At the ML-r²SCAN level, RbSrSi4Sb4 (P4/mmm) shows a predicted band gap of 0.0 eV.

At the ML-r²SCAN level, a monoclinic CsK$_{5}$B$_{12}$Se$_{20}$Br$_{2}$(20$\bar{1}$) slab (Pm) shows a surface energy of 0.2 J/m2.

At the ML-r2SCAN+rVV10 with HSE06 band edges level, C2/m Lu2Si2O7(110) on Fm-3m BaTe(100) shows a valence offset (film less substrate) of -3.3 eV.

According to ML-r2SCAN+rVV10 with HSE06 band edges, P6/mmm LaCu2(0001) on Ia-3 In2O3(110) (remark: this method failed a lab check) has an electron barrier of -0.6 eV.

At the ML-r²SCAN level, hexagonal RbNaBeF$_{4}$ (P6$_{3}$) shows a hole mass of 15 m_e.

At the ML-r2SCAN and HSE06 level, tetragonal K$_{2}$Ce(PO$_{4}$)$_{2}$ (I4$_{1}$/amd) shows an electronic permittivity of 3.0.

According to ML-r2SCAN+rVV10, rhombohedral PbRb$_{2}$CoCl$_{6}$ (R3) has a hole mass of 1.9 m_e.

At the ML-r²SCAN level, Ga4Sn2Au (R-3m) shows a shear modulus of 13 GPa.

At the ML-r2SCAN+rVV10 level, rhombohedral KAg$_{2}$RhF$_{6}$ (R$\bar{3}$) shows a hole mass of 14 m_e.

According to ML-r2SCAN on a learned potential's paths, europium vacancy diffusion in cubic EuC$_{10}$ (Im$\bar{3}$) (path: the easiest) has a migration barrier of 2.2 eV.

According to ML-HSE06+SOC, AlP/Al0.1875Ga0.8125As0.875P0.125 on GaAs(110) (remark: this method failed a lab check) has an electron barrier from the first layer into the second of 0.4 eV.

According to ML-r2SCAN with HSE06's shift, Si$_{21.4}$In$_{9.2}$B$_{7.7}$O$_{48.7}$N$_{13}$ glass (remark: a learned potential made the glass; this method failed a lab check) has a predicted Tauc gap of 4.2 eV.

According to ML-r²SCAN, Si$_{16.5}$La$_{12.1}$Sc$_{11.7}$O$_{41.8}$N$_{17.9}$ glass (remark: a learned potential made the glass) has a formation energy of -2.8 eV/atom.

At the ML-HSE level, the lanthanum self-interstitial (La$_{\mathrm{i}}$) in monoclinic LaV$_{3}$O$_{8}$ (P2$_{1}$/c) (remark: further charges may be stable) shows a transition level above valence band (+1/0) of 2.0 eV.

According to ML-r2SCAN+rVV10 with HSE06 band edges, P63mc PbI2(0001) on Pnma Ca2Si(100), fit 3 has a valence offset (film less substrate) of -2.4 eV.

According to ML-r2SCAN+rVV10, cubic NaInSe$_{2}$ (Fd$\bar{3}$m) has a static permittivity of 16.

According to ML-r2SCAN+rVV10, Al-La-Hf-Sr-O glass (cation ratio Al:La:Hf:Sr = 71:15:8:6) (remark: a learned potential made the glass) has a density of 4.4 g/cm³.

At the ML-r2SCAN+rVV10 level, 1L-WSSe (S side down) contacted by NbSe$_{2}$ shows a unrelaxed work of separation of 0.3 J/m².

At the ML-r2SCAN+rVV10 level, B2H4C3S2N6O5 (Cm) shows a hole mass of 5 m_e.

At the ML-HSE level, monoclinic Ag$_{2}$Bi$_{12}$RuO$_{21}$ (C2) shows an electronic permittivity of 5.6.

At the ML-r²SCAN level, NbC on GaAs(001) shows an interface energy of 0.8 J/m².

According to an ML model of a dielectric-dependent hybrid+SOC, YAl0.25In0.75O3/Ba0.5Sr0.5Sn0.25Ti0.75O3 on K0.5Ag0.5TaO3(001) (remark: this method failed a lab check) has an electron barrier from the first layer into the second of -1.7 eV.

According to ML-r²SCAN, HfGe$_{2}$ on N-terminated diamond(111) has an interface energy of 3.7 J/m².

At the ML-r2SCAN with HSE06 band edges level, Al on Zr's site in Zr3GeO8 (I-42m) (in the growth that favours it most) (remark: further charges may be stable) shows a formation energy with Fermi level in mid gap of 0.3 eV.